Machine-learning estimates, not calculations

When the Pd interstitial, q = +1 in quartz-type GeO2 is calculated with estimated r2SCAN, the hopping barrier for long-range diffusion is 0.43 eV. We ran ML-predicted HSE06 on Pd_int in charge state 0 in BeO (wurtzite) and found that its long-range migration barrier is 0.66 eV. We ran ML-estimated r2SCAN on diffusing N interstitials with charge -1 in Sc2O3 [Ia-3] (bixbyite) and found that its migration energy is 1.48 eV. We ran ML-estimated r2SCAN on Pd on interstitial sites, q = +1 in tetragonal ZrO2 and found that its migration barrier is 1.81 eV. We ran surrogate HSE06 on diffusing W interstitials, q = +2 in zinc-blende ZnSe and found that its kinetic barrier to long-range diffusion is 1.13 eV. When Ge interstitial in charge state 0 in CaF2 [Fm-3m] (fluorite-type) is calculated with ML-predicted r2SCAN, the kinetic barrier to long-range diffusion is 0.81 eV. When interstitially diffusing As with charge +1 in polar orthorhombic HfO2 is calculated with estimated r2SCAN, the hopping barrier for long-range diffusion is 1.29 eV. When the interstitial Si atom [+4] in MoS2 (bulk 2H) is calculated with ML-predicted r2SCAN, the hopping barrier for long-range diffusion is 1.6 eV. When the 0 state of Ta(Ga) diffusing via V(Ga) in zinc-blende GaSb is calculated with surrogate HSE06, the migration enthalpy is 1.95 eV. When F on the S site paired with a S vacancy carrying total charge +3 in ZnS (zinc-blende) is calculated with surrogate r2SCAN, the migration barrier is 1.63 eV. When interstitial Hf diffusion in YOF [R-3m] (rhombohedral, charge +4) is calculated with ML-estimated HSE06, the migration barrier is 2.39 eV. When Co interstitial [+3] in ZnTe (zinc-blende) is calculated with ML-predicted r2SCAN, the kinetic barrier to long-range diffusion is 0.84 eV. We ran ML-predicted HSE06 on K migration by the interstitial mechanism in BN [F-43m] (zinc-blende, charge +1) and found that its long-range migration barrier is 1.63 eV. When mobile interstitial Zr in the +2 charge state in orthorhombic YF3 is calculated with ML-r2SCAN, the activation energy for migration is 1.72 eV. We ran ML-r2SCAN on the interstitial P atom carrying total charge +1 in HfSiO4 [I41/amd] (zircon-type) and found that its migration barrier is 1.11 eV. When the Mo_C–V_C complex in the -1 charge state in 4H-SiC is calculated with ML-predicted HSE06, the migration barrier is 4.28 eV. When P substituting Y and migrating via a Y vacancy with charge -1 in Y2O3 (bixbyite) is calculated with ML-estimated HSE06, the migration enthalpy is 3.03 eV. We ran surrogate HSE06 on the +1 state of diffusing Cr interstitials in Al2O3 (θ-phase) and found that its migration barrier is 0.39 eV. We ran ML-predicted r2SCAN on C hopping via vacancies in Si2N2O [Cmc21] (orthorhombic, on N's site, paired with a vacancy of N, charge +2) and found that its long-range migration barrier is 3.95 eV. We ran surrogate r2SCAN on Fe interstitial [+3] in SnO [P4/nmm] (tetragonal) and found that its migration enthalpy is 0.79 eV. We ran estimated r2SCAN on the Zr interstitial in the +2 charge state in La2O3 (hexagonal) and found that its migration barrier is 1.47 eV. We ran surrogate r2SCAN on As on O moving with a neighbouring V_O in charge state +1 in SnO2 [P42/mnm] (rutile) and found that its activation energy for migration is 2.5 eV. When Y atom at an interstitial site, q = +1 in β-Si3N4 is calculated with estimated r2SCAN, the hopping barrier for long-range diffusion is 0.33 eV. We ran ML-predicted r2SCAN on mobile interstitial Cr in charge state 0 in InGaAs2 (ordered zinc-blende) and found that its migration barrier is 0.46 eV.